Rough figures, taken from calculations and perturbed at random

We ran approximate HSE06 on B on Al's site next to Zr on Al's site in wurtzite AlN (remark: some electrons of B_Al–Zr_Al(-2) may be the host's own) and found that its distance of the -1/-2 level below the conduction band is -0.32 eV. When the Mg_Zr-H_i complex in m-ZrO2 is calculated with approximate HSE06 (remark: the host may rearrange around Mg_Zr–H_i(+1)), the depth of the +1/-1 level below the CBM is 4.25 eV. When substitutional scandium on the hafnium sublattice next to a V_O vacancy in polar orthorhombic HfO2 is calculated with approximate HSE06, the distance of the -1/-3 level below the conduction band is 0.92 eV. We ran approximate HSE06 on Sn in place of one Ge atom paired with a missing Si atom in zinc-blende SiGe (an ordered alloy) and found that its ε(-1/-2) measured down from the conduction band edge is 0.28 eV. When Al on Sc's site next to Mg on Sc's site in bixbyite Sc2O3 is calculated with approximate HSE06 (remark: the host may rearrange around Al_Sc–Mg_Sc(+1)), the E_C − ε(+1/0) is 4.84 eV. When Ga on Si's site next to Si on C's site in 4H-SiC is calculated with approximate HSE06 (remark: Ga_Si–Si_C(+1) can rearrange into a lower defect; Ga_Si–Si_C can rearrange into a lower defect), the charge transition level (+1/0) below the conduction band minimum is 2.62 eV. When O on Se's site next to a vacancy of W in 2H-WSe2 is calculated with approximate HSE06, the -1/-2 level below the conduction band minimum is 0.51 eV. When a complex of substitutional F on the O sublattice and a missing Be atom in wurtzite BeO (P63mc) is calculated with approximate HSE06, the distance of the -1/-3 level below the conduction band is 0.04 eV. We ran approximate HSE06 on the Mg_Hf-Y_Zr pair in HfZrO4 (Pc) (an ordered alloy) (remark: the host may rearrange around Mg_Hf–Y_Zr(+1); the host may rearrange around Mg_Hf–Y_Zr(0)) and found that its +1/0 level below the conduction band minimum is 5.1 eV. We ran approximate HSE06 on O on the N site beside O on the N site in cubic BN and found that its +2/0 transition level relative to the CBM (downward) is 1.86 eV. When a complex of the Cl-on-S substitution and substitutional O on the S site at nearest-neighbour separation in 2H-WS2 (P63/mmc) is calculated with approximate HSE06, the E_C − ε(+1/0) is 0 eV. When a nearest-neighbor pair of a H interstitial and Be substituting for Ga in zinc-blende GaSb is calculated with approximate HSE06 (remark: at or just beyond a band edge in HSE06), the charge transition level (0/-2) below the conduction band minimum is -0.15 eV. When a complex of a nitrogen atom occupying an oxygen site and the aluminum vacancy in theta-Al2O3 is calculated with approximate HSE06 (remark: N_O–v_Al can rearrange into a lower defect), the depth of the 0/-2 level below the CBM is 3.84 eV. When N on O's site next to Na on Cu's site in Cu2O (Pn-3m) is calculated with approximate HSE06, the distance of the 0/-1 level below the conduction band is 0.68 eV. We ran approximate HSE06 on Hf on In's site next to Mo on In's site in bixbyite In2O3 (Ia-3) (remark: Hf_In–Mo_In(+4) may not be converged) and found that its CBM-referenced depth of ε(+4/+3) is 1.31 eV.